Estimated by a model fitted to DFT

At the ML-estimated r2SCAN+rVV10 level, a WSi<sub>2</sub>(101) [I4/mmm]/LuMg(100) [Pm-3m] junction shows a work of separation of 3.5 J/m².
At the ML-estimated r2SCAN+rVV10 level, an Y<sub>4</sub>C<sub>5</sub>(100) [Pbam]/NiAl(111) [Pm-3m] junction shows a work of separation of 2 J/m².
According to ML-estimated r2SCAN+rVV10, a Cu<sub>2</sub>SnTe<sub>3</sub>(101) [Imm2]/PbF<sub>2</sub>(111) [Fm-3m] junction (remark: this method failed a lab check: work of separation) has a work of separation of 0.4 J/m².
At the ML-estimated r2SCAN+rVV10 level, P4/mmm Sr2Nb5O9(001) on Fmmm Rb2P3(111) (remark: this method failed a lab check: work of separation) shows a work of separation of 0.6 J/m².
At the ML-estimated r2SCAN+rVV10 level, C2221 BaNb2O6(010) on Cmcm BaCu4S3(010) shows a work of separation of 0.7 J/m².
According to ML-estimated r2SCAN+rVV10, a Sr(10-11) [P6<sub>3</sub>/mmc]/BeTe(110) [F-43m] junction (remark: this method failed a lab check: work of separation) has a work of separation of 0.8 J/m².
At the ML-estimated r2SCAN+rVV10 level, a Nb<sub>2</sub>Se<sub>3</sub>(10-1) [P2<sub>1</sub>/m]/LaH<sub>2</sub>(111) [Fm-3m] junction shows a work of separation of 1.5 J/m².
At the ML-estimated r2SCAN+rVV10 level, a CrB(021) [Cmcm]/VRh<sub>3</sub>(111) [Pm-3m] junction shows a work of separation of 5.6 J/m².